Values estimated by a neural network (not first-principles results).

When CaHgAl2Br8 in R-3 is calculated with ML-r2SCAN+rVV10, the predicted E_gap is 3.47 eV.
We ran ML-DFT (r2SCAN) on AlN(0001) contacted by SrGe and found that its interface energy per unit area is 1.70 J/m2.
When a-Ge21Y11.9Sr6.7O48.3N12.1 is calculated with ML-r2SCAN+rVV10 (remark: a learned potential made the glass), the mass density (ρ) is 4.83 g cm⁻³.
We ran ML-DFT (r2SCAN) on a trigonal Au5La10Na3(10-10) slab in P-3m1 and found that its workfunction is 2.67 eV.
When cubic PuScK2O6 in Fm-3m is calculated with ML-DFT (r2SCAN), the formation energy per atom is -2.73 eV per atom.
We ran ML-DFT (r2SCAN) on tetragonal In2Ni9Gd in P4/mbm and found that its formation energy per atom is -0.20 eV per atom.
When migration of the nitrogen vacancy in hexagonal ordered In0.4Al0.6N in P6_3mc (ion charge: -3, path: the easiest) is calculated with ML-HSE06 on a learned potential's paths, the migration barrier is 2.02 eV.
When Ag7In2Ga2 in Cm is calculated with ML-DFT (r2SCAN), the predicted E_gap is 0.00 eV.
We ran ML-r2SCAN with HSE06 band edges on hydrogen at an interstitial site (H_i) in tetragonal BeCN2 in I-42d (optimal growth conditions for forming the defect) (remark: further charges may be stable) and found that its formation energy with the Fermi level at midgap is 2.21 eV.
When amorphous silver-germanium-tellurium (28 at.% Ag, 25 at.% Ge and 47 at.% Te) is calculated with ML-r2SCAN+rVV10 (remark: a learned potential made the glass), the formation energy E_f is 0.04 eV per atom.
We ran ML-DFT (r2SCAN) on a tetragonal OsInO4(100) slab in P-42_1m and found that its valence band maximum below the vacuum level is 6.21 eV.
When tetragonal PdErAsO in P4/nmm is calculated with ML-DFT (r2SCAN), the plasma frequency is 4.07 eV.
When a cubic Y2Si2O7(211) slab in Fd-3m is calculated with ML-DFT (r2SCAN), the specific surface energy is 1.54 J/m2.
We ran ML-r2SCAN+rVV10 on monoclinic AgMn2BTe5S in Cc and found that its r2SCAN-BTE orientationally averaged lattice thermal conductivity at 300 K in the isotopically pure limit is 0.99 W/(m K).
We ran ML-r2SCAN+rVV10 on amorphous indium-germanium-sulfur (13 at.% In, 35 at.% Ge and 52 at.% S) (remark: a learned potential made the glass) and found that its mass density (ρ) is 3.98 g cm⁻³.
When (P,Ho)Ox-inserted amorphous SiO2/HfO2 (inserted cations: 75% P, 25% Ho) is calculated with ML-DFT (r2SCAN) (remark: a learned potential made the glass; this method failed a lab check; the HfO2 is largely crystalline), the ΔVth is -0.399 V.
When a triclinic Mn11Mg6PbSe6S12(011) slab in P1 is calculated with ML-r2SCAN+rVV10, the specific surface energy is 0.66 J/m2.
When cubic CaCsF3 in Pm-3m is calculated with ML-DFT (r2SCAN), the me* is 0.49 mₑ.
When a-Zr23.2Ba12Hf4.8O43.8N16.2 is calculated with ML-r2SCAN+rVV10 (remark: a learned potential made the glass), the formation energy E_f is -2.98 eV per atom.
We ran ML-r2SCAN+rVV10 on monoclinic LiHCO3 in C2 and found that its me* is 2.27 mₑ.
When a hexagonal MnPbO3(11-24) slab in P6_3mc is calculated with ML-r2SCAN+U, the valence band maximum below the vacuum level is 5.40 eV.
We ran ML-r2SCAN+rVV10 on a-Sn22.5Al11.8Mg1.4O64.2 (remark: a learned potential made the glass) and found that its Young's modulus (Y) is 143 GPa.
When Fr2KI3 in P-3m1 is calculated with ML-r2SCAN+rVV10, the G-modulus is 5.0 GPa.
We ran ML-RPBE on the (10-1) surface of Au3SnSb in P21/m and found that its O adsorption energy (RPBE) is 1.22 eV.
We ran ML-hybrid DFT (HSE06) on orthorhombic MgPtLa in Pmma and found that its predicted E_gap is 0.00 eV.
We ran ML-r2SCAN+rVV10 with HSE06 band edges on O vacancy in GaCrSiO5 in Pnma (remark: further charges may be stable) and found that its (0/+) defect level above the top of the valence band is 2.25 eV.
When tetragonal Bi2AlNd in I4_122 is calculated with ML-DFT (r2SCAN) (remark: 4f levels left out), the predicted E_gap is 0.00 eV.
We ran an ML model of the study of a defect (r2SCAN, against HSE06's band edges) on interstitial H in MgGaSeN in Pca21 (remark: further charges may be stable) and found that its defect formation energy (DFE) with EF at the center of the band gap, under defect-favoring growth conditions is 1.19 eV.
We ran ML-r2SCAN+rVV10 on a two-layer ThSe3 slab (remark: this method failed a lab check) and found that its work of separation W_sep is 0.277 J/m2.
We ran ML-DFT (r2SCAN) on tetragonal Pb3O4H2 in I-4 (T = 300 K) and found that its lattice contribution to thermal conductivity in the isotopically pure limit is 1.20 W/(m K).
We ran ML-r2SCAN+rVV10 on the (31-1) surface of Sn2Ti3O8 in C2/m (from the bulk band edges) and found that its valence band maximum below the vacuum level is 5.56 eV.
We ran ML-hybrid DFT (HSE06) on a sulfur-on-phosphorus substitution (SP) in monoclinic LaSiP3 in P2_1/c (remark: further charges may be stable) and found that its (0/+) defect level above the top of the valence band is 1.25 eV.